Predictions of a model fitted to DFT for possibly hypothetical materials.

amorphous tellurium titanium oxide (Te0.59Ti0.41O2) by ML-r2SCAN+rVV10 (remark: a learned potential made the glass) -> density ρ 4.94 g cm⁻³
trigonal DyCa4In in P321 by ML-DFT-r2SCAN -> electron-phonon resistivity at 300 K 72 uOhm cm
tetragonal ordered Ge0.5Si0.5S2 in I-4, Al_Ge center by an ML model of the study of a defect (r2SCAN, against HSE06's band edges, with one trapped carrier's self-interaction removed) (remark: further charges may be stable) -> defect formation energy for a midgap Fermi level, minimized over the allowed atomic chemical potentials 0.18 eV
In0.5Ga0.5As0.9375Sb0.0625/AlSb on InAs(001) by ML-HSE06 + SOC (remark: this method failed a lab check) -> ΔE_v (first layer relative to the second layer) 0.00 eV
1L PdS2/Ir(110) by ML-r2SCAN+rVV10 with HSE06 band edges (remark: this method failed a lab check) -> electron barrier height 0.84 eV
amorphous Co67B20Hf8Sc5 by ML-DFT-r2SCAN (remark: a learned potential made the glass; the modulus is about 15% above a fully relaxed glass's) -> modulus of elasticity 165 GPa
C7H8Cl2O4 in C2, N on H's site, in the growth that favours it most by ML-r2SCAN with HSE06 band edges (remark: further charges may be stable) -> formation energy with the Fermi level at midgap 1.05 eV
a-Ge-Mg-Ti-O-N (cation ratio Ge:Mg:Ti = 64:28:8, N/(N+O) = 0.12) by ML-DFT-r2SCAN (remark: a learned potential made the glass) -> predicted band gap including tail states 2.90 eV
Cu2Ge3Si in P4mm by ML-DFT-r2SCAN -> formation energy per atom 0.14 eV atom⁻¹
a-Sn–Si–Te (8 at.% Sn, 7 at.% Si and 85 at.% Te) by ML-r2SCAN+rVV10 (remark: a learned potential made the glass) -> energy of formation 0.06 eV atom⁻¹
(110) B3 calcium monosulfide surface by an ML model of the study of adsorption in HSE06 (starting from r2SCAN's structures) -> adsorption energy E_ads of CO calculated with the HSE06 hybrid functional -0.30 eV
orthorhombic BaSi2O5(100) deposited on orthorhombic Si2CN4(100) by ML-r2SCAN+rVV10 with HSE06 band edges -> ΔE_v (film relative to the substrate) -0.87 eV
Si(111)–PtGa2 interface by ML-DFT-r2SCAN -> areal energy density of the interface 0.56 J m⁻²
AgScS2 in I-42d, (001) surface by ML-DFT-r2SCAN -> γ_surf 0.62 J m⁻²
cubic ordered Mg0.75Zn0.25O in P-43m, O_i center, growth conditions giving the lowest defect formation energy by ML-r2SCAN with HSE06 band edges (remark: further charges may be stable) -> formation energy with the Fermi level at midgap 2.68 eV
monoclinic Zn2Ge3O8 in Cc by ML-DFT-r2SCAN -> m_h* 4.3 m₀
hexagonal ordered GeTe0.5Se0.5 in P63mc by ML-r2SCAN+D4 -> modulus of rigidity 18.3 GPa
(100) tetragonal ordered Ca0.5Ba0.5 surface in I4/mmm by ML-r2SCAN+rVV10 -> γ_surf 0.44 J m⁻²
Y0.7Ga0.3O1.5/1L MoS2 heterojunction by ML-r2SCAN with hybrid band edges (remark: a learned potential made the glass; this method failed a lab check) -> electron tunneling barrier 2.85 eV
rhombohedral ZnGeO3 (zinc metagermanate) in R-3, (01-12) slab by an ML model of the study of adsorption in HSE06+D4 (starting from r2SCAN's structures) -> HSE06+D4 adsorption energy of hydrogen 0.16 eV
(010) orthorhombic ordered InSb0.5As1.5 surface in Immm by ML-DFT (LDA) -> WF 4.58 eV
a-Ge–Si–As–Te–Se (23 at.% Ge, 10 at.% Si, 16 at.% As, 43 at.% Te and 8 at.% Se) by an ML model of a learned potential -> density ρ 4.80 g cm⁻³
C20H20AsF6O4S12 in P-1, neutral As vacancy, As-rich by ML-r2SCAN+rVV10 -> formation enthalpy 3.86 eV
GaAs/GaAs0.375P0.625, (110) orientation, at the in-plane lattice constant of In0.3125Ga0.6875As by ML-HSE06 + SOC (remark: this method failed a lab check) -> ΔE_c (second layer relative to the first layer) 0.20 eV
(31-1) monoclinic Rb4AgAuBi2 surface in C2/m by an ML model of the study of adsorption in HSE06 (starting from r2SCAN+rVV10's structures) -> hybrid-DFT (HSE06) adsorption energy for *S -0.83 eV
rhombohedral Ti8C5(0001)/orthorhombic AlInN2(010) [wurtzite (10-10)] Schottky contact by ML-r2SCAN+rVV10 with HSE06 band edges (remark: this method failed a lab check) -> electron barrier height 0.43 eV
hexagonal TaB2(10-11)/monoclinic Y2SiO5(11-1) Schottky contact by ML-r2SCAN+rVV10 with HSE06 band edges (remark: this method failed a lab check) -> electron barrier height 2.41 eV
tetragonal LiInSe2 (LISe) in I-42d, (101) slab by ML-DFT-r2SCAN -> γ_surf 0.51 J m⁻²
a-Si-Mg-Ti-O-N (cation ratio Si:Mg:Ti = 42:34:24, N/(N+O) = 0.23) by ML-DFT-r2SCAN (remark: a learned potential made the glass) -> predicted band gap including tail states 2.34 eV
Ni–Ge–B amorphous alloy (75 at.% Ni, 6 at.% Ge and 19 at.% B) by ML-DFT-r2SCAN (remark: a learned potential made the glass; the modulus is about 15% above a fully relaxed glass's) -> modulus of elasticity 127 GPa
triclinic Na2Mg4Si9As14P in P-1, temperature: 300 by ML-DFT-r2SCAN -> lattice contribution to the thermal conductivity at 300 K (directional average, single isotope per element, r2SCAN + BTE) 1.38 W/mK
Al2GeO5 in Cc by ML-r2SCANh (remark: without LO-TO splitting) -> maximum zone-center phonon frequency (no LO-TO splitting) 864 1/cm